{"compound": "a-La2O3–Al2O3–In2O3 (54 mol% La2O3, 40 mol% Al2O3, 6 mol% In2O3)", "method": "ML-r2SCAN+rVV10", "remark": "a learned potential made the glass", "energy of formation ΔEf [eV per atom]": -3.4}
{"compound": "rhombohedral Sr8LiPu8H7O8", "space_group": "R3m", "method": "ML-r2SCAN+rVV10", "estimated band gap [eV]": 0.0}
{"compound": "In0.375Ga0.625As0.8125Sb0.1875/Zn0.3125Mg0.6875S0.25Se0.75 on AlP(001)", "method": "ML-HSE06 with spin–orbit coupling", "remark": "this method failed a lab check", "valence band lineup (In0.375Ga0.625As0.8125Sb0.1875 measured from Zn0.3125Mg0.6875S0.25Se0.75) [eV]": 2.1}
{"compound": "Ba2CaNbVO7", "space_group": "Immm", "system": "Ba migration by the interstitial mechanism, charge: 2, path: the easiest", "method": "ML-r2SCAN on a learned potential's paths", "diffusion barrier [eV]": 0.7}
{"compound": "triclinic Li2K4P6O18·2H2O", "space_group": "P-1", "system": "(11-2) surface, from the bulk band edges", "method": "ML-DFT-r2SCAN", "ionization potential [eV]": 7.2}
{"compound": "monoclinic Ga7BN8", "space_group": "Cm", "system": "(11-1) surface", "method": "ML-r2SCAN+rVV10", "ionization potential [eV]": 5.7}
{"compound": "amorphous Si0.54Sr0.46O0.786N0.503", "method": "an ML model of a learned potential", "mass density ρm [g/cc]": 3.7}
{"compound": "BaWO4(001) on BaSnO3(110)", "method": "ML-r2SCAN+rVV10", "remark": "this method failed a lab check", "W_sep [J m⁻²]": 1.2}
{"compound": "LiLa3SiS7", "space_group": "P63", "method": "ML-r2SCAN+rVV10", "remark": "without LO-TO splitting", "highest-frequency Γ mode without LO–TO splitting [1/cm]": 555}
{"compound": "amorphous Al89La11 oxide", "method": "ML-r2SCAN+rVV10", "remark": "a learned potential made the glass", "elastic modulus [GPa]": 137}
{"compound": "Ti2GaN(0001) on trigonal GeO2(10-10)", "method": "ML-r2SCAN+rVV10", "remark": "this method failed a lab check", "W_sep [J m⁻²]": 4.6}
{"compound": "PtPd2F8", "space_group": "C2/m", "method": "ML-r2SCAN+U", "effective mass of holes [mₑ]": 5}